Surrogate-model predictions

Formula	Theory	Ideal work of separation (W_sep) [J/m²]
CrVO4-type InVO4(011) grown on rhombohedral Al2O3(01-12)	ML-predicted r2SCAN+rVV10	1.11
hexagonal ZrB2(10-11) grown on cubic PdCu3(110)	ML-predicted r2SCAN+rVV10	3.59
body-centered cubic Li(100) grown on orthorhombic YGe(010)	ML-predicted r2SCAN+rVV10	1.55
hexagonal NbSe2(0001) grown on body-centered cubic Mo(100)	ML-predicted r2SCAN+rVV10	2.71
tetragonal TaO2(110) grown on body-centered cubic W(100)	ML-predicted r2SCAN+rVV10	2.79
Fm-3m BaO(100) on P-4m2 InGaAs2(001) [zincblende (100)]	ML-predicted r2SCAN+rVV10	0.84
hexagonal Ti3Se4(10-10) grown on hexagonal LiPd(0001)	ML-predicted r2SCAN+rVV10	1.69
tetragonal Zr2Si(001) grown on cubic CoGa(110)	ML-predicted r2SCAN+rVV10	3.67